crystal  symmetry  theory  lightness (L*)
TiGa<sub>4</sub>Ag<sub>3</sub>Ba<sub>2</sub>  P-4m2, no. 115  ML-DFT-r2SCAN  79.9
Pt<sub>3</sub>Ir<sub>5</sub>CoMn<sub>3</sub>  P-4, no. 81  ML-DFT-r2SCAN  84.2
SrRh6Sn6  Immm  ML-DFT-r2SCAN  76.9
Ir<sub>9</sub>Ag<sub>5</sub>Cu<sub>4</sub>  P4/mbm, no. 127  ML-DFT-r2SCAN  86.4
Al<sub>5</sub>Rh  P4/mmm, no. 123  ML-DFT-r2SCAN  84.6
Pd<sub>3</sub>Ga<sub>4</sub>Al<sub>4</sub>La<sub>3</sub>  R3m, no. 160  ML-DFT-r2SCAN  78.3
Pt<sub>4</sub>GaZn<sub>10</sub>Ti  Cmcm, no. 63  ML-DFT-r2SCAN  82.5
La2Au7Si2  C2/m  ML-DFT-r2SCAN  77.9
Ti<sub>2</sub>Zr  Cmcm, no. 63  ML-DFT-r2SCAN  82.8
RhPdLaMg  Cmmm, no. 65  ML-DFT-r2SCAN  77.4
InCaF  P2<sub>1</sub>/m, no. 11  ML-r²SCAN+rVV10  80.9
CaScTaIr₂  I-4m2, No. 119  ML-DFT-r2SCAN  71.5
Ca3Ag4Ga7  C2/m  ML-DFT-r2SCAN  86.7
CeInSn  Pnma  ML-DFT-r2SCAN  78.0
Sn<sub>10</sub>Al<sub>3</sub>TiY<sub>13</sub>  P6<sub>3</sub>/mmc, no. 194  ML-DFT-r2SCAN  74.8
Al<sub>3</sub>PdLa<sub>3</sub>Si<sub>2</sub>  P-62m, no. 189  ML-DFT-r2SCAN  78.9
FeY<sub>6</sub>Si<sub>2</sub>O<sub>3</sub>  C2/m, no. 12  ML-r²SCAN+rVV10  70.4
TiAlNi4Ag3Sb4  P-42m  ML-DFT-r2SCAN  75.1
PtNi<sub>2</sub>La  R-3m, no. 166  ML-DFT-r2SCAN  80.4
Zr5Sb3Cu  P63/mcm  ML-DFT-r2SCAN  75.2
IrW<sub>5</sub>Ta<sub>6</sub>  I-43m, no. 217  ML-DFT-r2SCAN  80.3
CsZnGa2Cu  I-4m2  ML-DFT-r2SCAN  79.5
Be4FeAg3Ge2  C2/m  ML-DFT-r2SCAN  79.7
Cu<sub>4</sub>AuSb  F-43m, no. 216  ML-DFT-r2SCAN  84.9